Surrogate-model predictions

Calculations on Se on O's site next to Ta on Hf's site in HfZrO4 in Pc (an ordered alloy) with ML-estimated HSE06 yield a binding energy (Fermi level at mid-gap) of 0.35 eV.
Calculations on Ga on Al's site next to interstitial Fe in α-Al2O3 with estimated HSE06 yield a E_B (neutral) of 0.27 eV.
Calculations on Se substituting for O and the F_i defect on neighbouring sites in m-ZrO2 with ML-HSE06 yield an association energy for Se_O(+4) + F_i(0) → Se_O–F_i(+4) of 1.31 eV.
Calculations on one F atom in place of a host O atom adjacent to a single N interstitial in bixbyite In2O3 with ML-HSE06 yield an energy gain upon F_O(+1) + N_i(+2) → F_O–N_i(+3) of -0.73 eV.
Calculations on the first-neighbour pair formed by the Na_Hf substitutional defect and the Ta-on-Hf substitution in monoclinic HfO2 with ML-predicted HSE06 yield a binding energy when E_F lies at mid-gap of 0.92 eV.
With surrogate HSE06, we obtain for the B-on-Si substitution adjacent to one Hf atom in place of a host Si atom in α-quartz SiO2 a charge-conserving binding energy for B_Si(-1) + Hf_Si(0) → B_Si–Hf_Si(-1) of 0.31 eV.
Calculations on a N_i interstitial beside an extra, interstitial K atom in 4H-SiC in P63mc with estimated HSE06 yield a pair binding energy for a Fermi level at the valence band's top of -0.03 eV.
Calculations on an extra, interstitial H atom beside La at a Mo site in 2H-MoS2 with estimated HSE06 yield a binding energy at E_F = mid-gap of 0.89 eV.
Calculations on a single Hf atom replacing Zn in the first coordination shell of the Fe interstitial in wurtzite ZnO with ML-predicted HSE06 yield a binding energy with pair and constituents neutral of 0.04 eV.
Calculations on P on B's site next to P on B's site in bulk hexagonal BN with ML-predicted HSE06 yield a neutral-state association energy of 0.96 eV.
Calculations on P replacing a N atom paired with an O_i interstitial in β-Si3N4 with surrogate HSE06 yield a binding energy of the pair in charge state +2 of 3.06 eV.
With ML-HSE06, we obtain for a Cl interstitial paired with a Cr atom at an interstitial site in diamond a binding energy (positive if they attract) (Cl_i(0) + Cr_i(+1) → Cl_i–Cr_i(+1)) of 2.63 eV.